Values estimated by a neural network (not first-principles results):

formula, symmetry, system, theory, result
Sr(111) on W-ended W2B(001) (CuAl2 structure), -, -, ML-r2SCAN+rVV10, spacing 2.84 Å
ZnRhB4C16N16, C2/m, -, ML-r2SCAN+rVV10, cohesive energy 5.78 eV/atom
SrZnMnSe3, Cmcm, at T = 300 K, ML-r2SCAN, tunnelling percent of conductivity 20.5
BaRhNpS3, P21/m, -, ML-r2SCAN, predicted band gap with spin-orbit coupling 0.00 eV